Surrogate-model predictions for real and hypothetical materials (not calculations).

Compound	Space group	Method	ħω_p [eV]
Sr3Ni4Si4	Immm, no. 71	ML-DFT (r2SCAN)	3.66
Sc2BiS	R-3m, no. 166	ML-DFT (r2SCAN)	3.67
Co3Ge4Rh3	C2, no. 5	ML-DFT (r2SCAN)	2.35
MgTaPt2Rh4	P-4m2, no. 115	ML-DFT (r2SCAN)	4.46
W3Ir3Pt2	Pmmm, no. 47	ML-DFT (r2SCAN)	4.78
Ag4RhIn	F-43m, no. 216	ML-DFT (r2SCAN)	5.12
Sc3Co7Bi2	R-3m, no. 166	ML-DFT (r2SCAN)	2.13
Zr3Nb3Ru10B4	Amm2, no. 38	ML-DFT (r2SCAN)	2.55
Ho2Fe9Si3Ge4C2	R-3	ML-DFT (r2SCAN)	1.24
Ba2InGe	Amm2	ML-DFT (r2SCAN)	1.76
CuTiSbS2	Cmc2_1, no. 36	ML-DFT (r2SCAN)	1.81
Ca4Y5Bi6	P6_3/mcm, no. 193	ML-DFT (r2SCAN)	1.62
ScCa3	P6_3/mmc, no. 194	ML-DFT (r2SCAN)	2.16
Ti6C4Bi	Cmcm, no. 63	ML-DFT (r2SCAN)	2.56
MnAgFe2	P4/mmm, no. 123	ML-DFT (r2SCAN)	5.43
La4NiIn3	Pmm2, no. 25	ML-DFT (r2SCAN)	2.33